Machine-learning estimates, not calculations

estimated r²SCAN+rVV10 predicts that CoSi2 (110)/tetragonal ZrO2 (100) (remark: this method failed a lab check: work of separation) has a W_sep of 1.51 J m⁻².